Machine-learning estimates, not calculations

Task: estimate the estimated r²SCAN result for C-vacancy-assisted migration of C-site Zr in 3C-carborundum (+1 charge state).
Answer: migration barrier 6.02 eV

Task: estimate the estimated r²SCAN result for Pd migration by the interstitial mechanism in ZrO2 [P42/nmc] (tetragonal, charge +4).
Answer: migration barrier 2.83 eV